These calculated values have been blurred a little, so none is exact

1. monoclinic HfO2 in P21/c, nearest-neighbor pair of Y in place of one Hf atom and substitutional Lu on the Hf sublattice: approximate HSE06 (remark: the host may rearrange around Lu_Hf–Y_Hf(+2); the host may rearrange around Lu_Hf–Y_Hf(+1)) +2/+1 charge-state transition energy above the VBM 0.37 eV